Estimated by a model fitted to DFT

1. P-3m1 Ta2C(01-11) on Fm-3m Ag(110): surrogate r²SCAN+rVV10 work of separation 2.3 J/m²
2. ErMg(110)/NaAlF4(010) interface: surrogate r²SCAN+rVV10 (remark: this method failed a lab check: work of separation) work of separation 0.9 J/m²
3. NaCl(110)/monoclinic Al2O3(100) interface: surrogate r²SCAN+rVV10 work of separation 0.5 J/m²
4. Y2BiO2(001)/Nb2AlC(0001) interface: surrogate r²SCAN+rVV10 work of separation 3.2 J/m²
5. P4/mmm SrNb4O6(001) on Pm-3m ScAl3(100): surrogate r²SCAN+rVV10 work of separation 1.8 J/m²
6. LuNbO4(110)/SrSi6N8(110) interface: surrogate r²SCAN+rVV10 work of separation 3.6 J/m²
7. trigonal SiO2(01-11)/CaMg2Bi2(0001) interface: surrogate r²SCAN+rVV10 work of separation 1.8 J/m²
8. Cs2S(100)/PbSb2O6(10-12) interface: surrogate r²SCAN+rVV10 work of separation 1.1 J/m²